Formula  Method  Remark  Contact angle (CA) [degrees]
Ta3N5(011) (pseudobrookite type) covered by Pb(111)  ML-r2SCAN+rVV10  this method failed a lab check  68